Estimates for ideal, clean interfaces

P63/mmc InGaO3(0001) on Pnnm FeSe2(001) by ML-estimated r²SCAN+rVV10 => interfacial work of separation 1.2 J m⁻²
As2Te3(100) [C2/m]/AgScSe2(0001) [P-3m1] interface by ML-estimated r²SCAN+rVV10 => interfacial work of separation 0.55 J m⁻²
MgPd(111) [Pm-3m]/AlP(100) [F-43m] interface by ML-estimated r²SCAN+rVV10 (remark: this method failed a lab check: work of separation) => interfacial work of separation 2.43 J m⁻²
TiN(100) [Fm-3m]/CaSnF6(11-20) [R-3] interface by ML-estimated r²SCAN+rVV10 (remark: this method failed a lab check: work of separation) => interfacial work of separation 0.92 J m⁻²
Ba2BiSbO6(01-12) [R-3]/Cu3TaTe4(100) [P-43m] interface by ML-estimated r²SCAN+rVV10 => interfacial work of separation 0.8 J m⁻²
R-3m Ba3As2O8(0001) on R-3c IrF3(0001) by ML-estimated r²SCAN+rVV10 => interfacial work of separation 1.34 J m⁻²
Bi2O3(−101) with a Pd(111) overlayer by ML-estimated r²SCAN+rVV10 (remark: this method failed a lab check: a work of adhesion's change between two substrates) => interfacial work of separation 1.2 J m⁻²
HfIr3(110) [Pm-3m]/Ta2C(0001) [P-3m1] interface by ML-estimated r²SCAN+rVV10 => interfacial work of separation 6.7 J m⁻²
Bi2Sn2O7(110) [Fd-3m]/MgSc2S4(110) [Fd-3m] interface by ML-estimated r²SCAN+rVV10 => interfacial work of separation 1.27 J m⁻²
Au(110) [Fm-3m]/YGe(111) [Cmcm] interface by ML-estimated r²SCAN+rVV10 => interfacial work of separation 2.39 J m⁻²
LaMg3(111) [Fm-3m]/In6WO12(0001) [R-3] interface by ML-estimated r²SCAN+rVV10 (remark: this method failed a lab check: work of separation) => interfacial work of separation 2.52 J m⁻²
MnIr(110) [P4/mmm]/TiAlN2(110) [P4/mmm] [rock salt (100)] interface by ML-estimated r²SCAN+rVV10 => interfacial work of separation 2.66 J m⁻²
Pt(100) [Fm-3m]/ScSb(100) [Fm-3m] interface by ML-estimated r²SCAN+rVV10 => interfacial work of separation 3.3 J m⁻²
RbTbSe2(11-20) [R-3m]/Li2CeN2(0001) [P-3m1] interface by ML-estimated r²SCAN+rVV10 => interfacial work of separation 0.66 J m⁻²
Fm-3m Co2MnSi(110) on Fm-3m TaN(100) by ML-estimated r²SCAN+rVV10 => interfacial work of separation 3.02 J m⁻²
Pm-3m HoTl(111) on Pnma Sr2Ge(010) by ML-estimated r²SCAN+rVV10 (remark: this method failed a lab check: work of separation) => interfacial work of separation 1.48 J m⁻²
Cu3Au(111) [Pm-3m]/RuAs2(010) [Pnnm] interface by ML-estimated r²SCAN+rVV10 (remark: this method failed a lab check: work of separation) => interfacial work of separation 2 J m⁻²
In(001) [I4/mmm]/Ca3SnO(110) [Pm-3m] interface by ML-estimated r²SCAN+rVV10 (remark: this method failed a lab check: work of separation) => interfacial work of separation 1.15 J m⁻²
InGaP2(001) [P-4m2] [zincblende (100)]/LaOS(201) [Cmce] interface by ML-estimated r²SCAN+rVV10 => interfacial work of separation 0.89 J m⁻²
HoTe(100) [Fm-3m]/GaN(100) [F-43m] interface by ML-estimated r²SCAN+rVV10 (remark: this method failed a lab check: work of separation) => interfacial work of separation 2.71 J m⁻²
Pm-3m LaSn3(100) on Pm-3m RuAl(100) by ML-estimated r²SCAN+rVV10 => interfacial work of separation 4.42 J m⁻²
Ta2C(10-10) [P-3m1]/Ti(0001) [P63/mmc] interface by ML-estimated r²SCAN+rVV10 => interfacial work of separation 7.29 J m⁻²
Fm-3m HfN(100) on P-4m2 CdZnTe2(100) [zincblende (110)] by ML-estimated r²SCAN+rVV10 (remark: this method failed a lab check: work of separation) => interfacial work of separation 0.94 J m⁻²
SrHg(100) [Pm-3m]/FeSi(100) [P213] interface by ML-estimated r²SCAN+rVV10 (remark: this method failed a lab check: work of separation) => interfacial work of separation 2.14 J m⁻²
Cu15Si4(100) [I-43d]/ZrN(100) [Fm-3m] interface by ML-estimated r²SCAN+rVV10 => interfacial work of separation 2.22 J m⁻²
I41/amd Sn(110) on Fm-3m Na2Se(111) by ML-estimated r²SCAN+rVV10 (remark: this method failed a lab check: work of separation) => interfacial work of separation 0.38 J m⁻²
Fm-3m Li2O(111) on C2/m AlNbO4(001) by ML-estimated r²SCAN+rVV10 => interfacial work of separation 0.93 J m⁻²
Pt2B(0001) [P63/mmc]/NiTe2(0001) [P-3m1] interface by ML-estimated r²SCAN+rVV10 => interfacial work of separation 1.84 J m⁻²
CuGaS2(110) [I-42d]/YAlO3(001) [Pnma] interface by ML-estimated r²SCAN+rVV10 => interfacial work of separation 1.52 J m⁻²
IrGe(101) [Pnma]/HgIn(01-12) [R-3m] interface by ML-estimated r²SCAN+rVV10 => interfacial work of separation 1.82 J m⁻²
Si3N4(10-10) [P31c]/LaAlO3(10-14) [R-3c] interface by ML-estimated r²SCAN+rVV10 => interfacial work of separation 3.45 J m⁻²
V3Si(111) [Pm-3n]/Pd2Si(0001) [P-62m] interface by ML-estimated r²SCAN+rVV10 => interfacial work of separation 4.73 J m⁻²